Estimates, from a fitted model

Columns: ML-estimated bandgap [electron-volts]; ML-estimated volume per atom [Å³]; ML-estimated melting point [kelvins]; ML-estimated enthalpy of formation ΔH_f [eV per atom]; ML-estimated Debye characteristic temperature [kelvin]
Ag2PtO3, 1.0 13.11 1136 -0.39 208
Al0.4In0.6As, 1.3 25.5 1310 -0.41 283
RbAg2AsS4, 2.4 24.7 886 -0.45 199
Ba5Al4Te4S7, 2.9 29.8 1427 -1.78 201
CsAuCl4, 2.4 31.0 558 -1.09 111
V0.1Mo0.9Se2, 1.3 19.95 1459 -0.76 252
Co1.4Ni0.6MnWO6, 2.2 10.85 1577 -1.84 406
CaHo2Ti3O10 (#58), 3.4 11.70 1986 -3.57 553
As2Se5, 1.8 27.0 512 -0.08 159
La1.7Ga0.3ScTaO7, 4.4 13.34 2221 -3.60 432
LaV(SO4)2, 2.9 12.89 1129 -2.29 381
AlCu3O3, 2.1 11.54 1407 -1.52 354
BrCoHgTe, 1.6 26.0 833 -0.34 131
Ag2Al2Te3Se0.3O0.7, 1.8 25.9 1114 -0.69 184
Na0.95Li0.05SnP (#186), 1.0 25.5 923 -0.38 275
FNa3S, 4.2 17.33 1188 -1.95 427
Nd2CoCuO6, 0.66 11.33 1725 -2.45 390
Yb0.01Pr0.99FeO3, 2.0 11.91 2030 -2.83 475
La2.6Sm0.4OsO7, 1.2 14.31 2047 -3.03 381
Cu0.55Ag0.4InTe1.8S0.2, 0.9 30.1 1008 -0.33 180
ZrS1.9Te0.1, 1.4 23.2 1619 -1.73 273
NiAsP, 0.52 15.66 1197 -0.36 425
Gd1.49Sc2.51S6, 1.9 21.0 1762 -2.25 337
LiSiB14, 2.3 8.08 2092 -0.21 1199
H6C11S3BrN9, 2.8 12.85 457 0.26 223
Tb8Sb2S15, 2.1 22.4 1617 -1.90 278
GaHSe2 (#31), 2.9 21.4 787 -0.51 227
Si0.97Ge0.03O2 (#205), 8.2 13.02 1523 -3.08 642
FeGa2, 0.34 13.72 1054 -0.16 401
Na4Sb2AlAg2P, 1.0 24.7 961 -0.41 219
SrV2CoAg2O8, 2.0 13.10 1308 -1.99 330
Cr2NbO8Sb0.06Ta0.94 (P42/mnm), 2.5 10.82 2126 -2.71 564